Machine-learning estimates, not calculations

crystal, system, theory, result
diamond, Be_C-Bi_C pair, ML-estimated HSE06, binding energy (attraction positive) for Be_C(-2) + Bi_C(+1) → Be_C–Bi_C(-1) 3.51 eV
β-Si3N4, extra Mn atom between lattice sites immediately neighbouring an extra H atom between lattice sites, surrogate HSE06, binding energy (positive if they attract) (between neutral defects) 2.38 eV